Surrogate-model predictions

## polar orthorhombic HfO2, lutetium replacing a hafnium atom paired with a vacancy on the hafnium site
ML-HSE06 results
remark: shallow levels aren't counted
position of the 0/-1 level above the VBM: 1.08 eV